Estimates, from a fitted model

For each compound: ML-estimated lattice constant c [Å]; ML-estimated enthalpy of formation from the elements [eV/atom]; ML-estimated melting point [kelvin]; ML-estimated linear thermal expansion coefficient [ppm/K]; ML-estimated thermal conductivity κ [W m⁻¹ K⁻¹]
ErZrGe (P4/nmm) is 8.24 -0.82 2188 10 10.9
Te<sub>0.88</sub>Se<sub>0.12</sub> (P3<sub>1</sub>21) is 6.46 -0.03 685 26 1.50
K<sub>0.5</sub>Mn<sub>0.5</sub>Sb (P6<sub>3</sub>/mmc) is 12.85 -0.34 964 23 2.37
Ba2BeN2 (I4/mmm) is 12.17 -0.82 1312 14 1.76
TmHoIr (I4/mmm) is 6.40 -0.78 1753 11 14.6
La0.83Y0.17Cu2 (P6/mmm) is 5.63 -0.20 1087 15 20.5
NdMoGe<sub>3</sub> (P6<sub>3</sub>/mmc) is 5.87 -0.54 1540 12 5.5
YZnAs (P-62m) is 6.14 -1.01 1867 14 5.3
As<sub>6</sub>Ba<sub>2</sub>Fe<sub>6</sub>Sr (I4/mmm) is 14.12 -0.62 1573 15 2.20
BaNi(CO3)2 (R-3m) is 21.03 -2.00 1379 16 2.70
Na<sub>6</sub>HfBeCl<sub>12</sub> (I4<sub>1</sub>/amd) is 13.60 -2.07 773 32 0.86
P0.3As1.7PbO6 (P-31m) is 6.73 -1.55 1146 10 2.70
Ni4MnPB2 (I4/mcm) is 7.84 -0.41 1435 12 15.2
Er<sub>2</sub>O<sub>2</sub>Te (P-3m1) is 10.01 -3.24 2226 14 4.07
Fe<sub>2</sub>N<sub>0.721</sub>C<sub>0.0954</sub>B<sub>0.0636</sub> (P-31m) is 4.965 -0.09 1311 17 5.4
Mn0.97Co0.03NiGe (P63/mmc) is 5.40 -0.32 1249 15 8.2
Cs<sub>5</sub>Hg<sub>2</sub>Cl<sub>4</sub>Br<sub>5</sub> (I4/mcm) is 14.95 -1.65 661 36 0.378
Tb<sub>2</sub>AlGe<sub>2</sub> (P4/mbm) is 4.032 -0.81 1695 13 12.9
Mg<sub>2</sub>Nb<sub>2</sub>Ni<sub>2</sub>O<sub>9</sub> (P-3c1) is 12.58 -2.55 1949 9 3.39
LiYSe2 (R-3m) is 18.14 -1.93 1679 18 2.59
ZnAgAs (P4/nmm) is 6.32 -0.12 1010 19 2.13
YAlGa (P6/mmm) is 3.968 -0.66 1579 13 23.0
NdAsRuN (P4/nmm) is 8.66 -1.03 1791 10 7.7
C6H4Br5Mo2Te4 (R-3) is 10.59 -0.04 585 24 1.91
Sr5B2P (I4/mcm) is 15.83 -0.49 1296 19 1.34
TiTl<sub>2</sub>Sn<sub>3</sub>O<sub>9</sub> (P6<sub>3</sub>/m) is 9.98 -1.93 1395 7.7 1.63
CaSr3Ta2O9 (P-3m1) is 7.98 -3.35 2431 9 2.37
K<sub>5</sub>AgTe<sub>4</sub>Br<sub>2</sub>O<sub>12</sub> (P4/mnc) is 11.70 -1.48 971 25 1.10
PdH<sub>8</sub>C<sub>4</sub>I<sub>4</sub> (P-42<sub>1</sub>c) is 7.76 -0.04 428 28 1.80
Tb<sub>2</sub>FeGa<sub>4</sub>Sn<sub>2</sub> (I4/mmm) is 16.07 -0.55 1220 14 14.1
TlBrO3 (R3m) is 9.15 -0.34 600 45 1.08
KAg<sub>5</sub>Te<sub>3</sub> (P4<sub>2</sub>/mnm) is 5.07 -0.33 1052 27 0.206